Surrogate-model predictions

estimated HSE06 predicts that a nickel interstitial next to an indium-for-boron substitution in c-BN has a pairing energy (isolated defects minus complex) for (In_B–Ni_i)^{-} from In_B^{0} + Ni_i^{-} of 0.87 eV.
estimated HSE06 predicts that an oxygen-for-silicon substitution next to a chlorine-for-carbon substitution in 3C-SiC has a pairing energy (isolated defects minus complex) for Fermi level at the valence band maximum of 0.42 eV.
ML-estimated HSE06 gives a phosphorus-for-germanium substitution next to a lanthanum-for-germanium substitution in alpha-quartz GeO2 [P3121] a pairing energy (isolated defects minus complex) for neutral pair from neutral constituents of 4.99 eV.
ML-HSE06 predicts that a sodium interstitial next to a fluorine interstitial in monoclinic HfO2 has a pairing energy (isolated defects minus complex) for (F_i–Na_i)^{+} from F_i^{0} + Na_i^{+} of 0.45 eV.
surrogate HSE06 gives Ba on Zr's site next to In on Zr's site in monoclinic ZrO2 [P21/c] a pairing energy (isolated defects minus complex) for neutral pair from neutral constituents of 1.06 eV.
ML-predicted HSE06 gives a lanthanum-for-gallium substitution next to an aluminum-for-gallium substitution in beta-Ga2O3 [C2/m] a pairing energy (isolated defects minus complex) for (Al_Ga–La_Ga)^{0} from Al_Ga^{0} + La_Ga^{0} of 0.06 eV.
surrogate HSE06 gives a copper interstitial next to silver on a lattice site in Si a pairing energy (isolated defects minus complex) for Fermi level at the conduction band minimum of 1.25 eV.
ML-HSE06 gives a single vacancy next to chlorine on a lattice site in diamond (C) a pairing energy (isolated defects minus complex) for neutral pair from neutral constituents of 9.95 eV.